A fitted model's guesses (not first-principles results):

According to ML-r2SCAN with HSE06 band edges, N on O's site in Cd2(SO4)(OH)2 (C2/c) (in the growth that favours it most) (remark: further charges may be stable) has a defect formation energy E^f for a mid-gap Fermi level of 3.56 eV.
At the ML-DFT-r2SCAN level, the (20-1) surface of YbSc2ZrS6 (C2/m) shows a surface energy σ of 0.53 J m-2.
According to ML-DFT-PBEsol, NaBa6O6(O2) (P21/m) has a bulk modulus K of 60 GPa.
According to ML-DFT-r2SCAN, La5ZrN6 (C2/m) has a bare plasma frequency ω_pl of 3.13 eV.
According to ML-DFT-r2SCAN, a (011)-oriented surface of Fr3GeO3(NH2) (P-1) (from the bulk band edges) has an ionisation energy of 3.42 eV.
According to ML-r2SCAN+rVV10, H7C9BrN2O4 (P21/c) has an estimated band gap of 2.24 eV.
According to ML-DFT-r2SCAN, Ba3Sc8Al3Cu2Pd9Pt3 (P1) has a bulk modulus K of 70 GPa.
At the ML-HSE06, on the structure from r2SCAN+rVV10 level, LuCrO4 (P-1) shows a HSE06 electronic dielectric constant of 4.47.
According to ML-DFT-r2SCAN, La2RhAuGa (P21/m) has an estimated band gap of 0.00 eV.
According to ML-r2SCAN with HSE06 band edges, the Ti3Pt5/InAlAs2(001) metal-semiconductor junction (remark: this method failed a lab check) has a φ_Bn of 0.57 eV.
According to ML-DFT-r2SCAN, Sr3MnTcO6 (R-3c) has an estimated band gap of 1.15 eV.
At the ML-r2SCAN+U level, NaCu2O4 (P21) shows an estimated band gap of 0.64 eV.
At the ML-r2SCAN+rVV10 level, Cs2UO2(NO3)4(111) (P21/c) shows an ionisation energy of 7.17 eV.
At the ML-DFT-r2SCAN level, the La2Sn5/AlGaN2(10-10) metal-semiconductor junction shows an interfacial energy of 0.89 J m-2.
At the ML-DFT-r2SCAN level, the Cu(Bi) alloy at 900 K shows a free energy change per solute atom on segregation from the bulk to grain boundaries of -1.00 eV.
According to ML-DFT-r2SCAN, Y4TiZn8Ir3(213) (I4/mmm) has an E_vac − E_F of 3.56 eV.
At the ML-DFT-r2SCAN level, Al2VTe4 (C2/m) (for T = 300 K) shows a κ_L (isotopically pure) of 5.2 W/mK.
At the ML-r2SCAN+rVV10 level, Fm-3m TiN(100)/P2/c GdTaO4(11-1) (remark: this method failed a lab check) shows a work per unit area to separate the interface into two free surfaces of 1.20 J m-2.
According to ML-r2SCAN+U, the (210) surface of Ni2MoO4 (Fd-3m) has an ionisation energy of 5.03 eV.
At the ML-DFT-r2SCAN level, K3MgBa2F9 (P-3m1) shows an estimated band gap of 7.10 eV.
According to ML-r2SCAN+rVV10, a bilayer of TaCoTe3 (remark: this method failed a lab check) has an energy per unit area required to separate the layers of 0.339 J m-2.
At the ML-DFT-HSE06 level, BeMoO4(02-21) (P3121) (from the bulk band edges) shows an ionisation energy of 9.58 eV.
At the ML-r2SCAN with HSE06 band edges level, the V3Ge/Ge(110) metal-semiconductor junction (remark: this method failed a lab check) shows a φ_Bn of 0.57 eV.
At the ML-DFT-r2SCAN level, the (112) surface of Y15InIr7Rh23 (P4/mmm) shows an E_vac − E_F of 3.62 eV.
At the ML-r2SCAN+rVV10 level, Fm-3m LaP(100) on R-3m BaTiF6(11-20) (remark: this method failed a lab check) shows a work per unit area to separate the interface into two free surfaces of 0.45 J m-2.
According to ML-r2SCAN+U, CuNi4O5 (I4/m) has a hole mass of 1.81 m₀.
According to ML-DFT-r2SCAN, (Gd,Y)O_x-inserted amorphous SiO2/HfO2 (inserted cations: 50% Gd, 50% Y) (remark: a learned potential made the glass; this method failed a lab check; the HfO2 is largely crystalline) has a ΔV_th of -0.425 V.
At the ML-DFT-r2SCAN level, Y3Mg3CuAgGa (P-6) shows an estimated band gap of 0.00 eV.
At the ML-r2SCAN+rVV10 level, a bilayer of CdC4N2H4Cl2 (remark: this method failed a lab check) shows an energy per unit area required to separate the layers of 0.323 J m-2.
At the ML-r2SCAN with HSE06 band edges level, the PdCoO2/6H-SiC(000-1) metal-semiconductor junction (remark: this method failed a lab check) shows a φ_Bn of 1.51 eV.
At the ML-DFT-r2SCAN level, Na3IF2 (C2/m) shows a hole mass of 2.19 m₀.
At the ML-r2SCAN on a learned potential's paths level, vacancy-mediated Ge self-diffusion in LaRhGeSi (P21/m) (path: the easiest) shows a migration energy ΔE_m of 1.41 eV.